1. Ta₃Ti (P4₂/n), (110) facet: an ML model of the study of adsorption in HSE06 (starting from r²SCAN's structures) E_ads(H) from HSE06 -1.09 eV
2. TaMo₁₅ (Pm3̄m), (111) facet: ML-RPBE ΔE_OH* (RPBE) -1.17 eV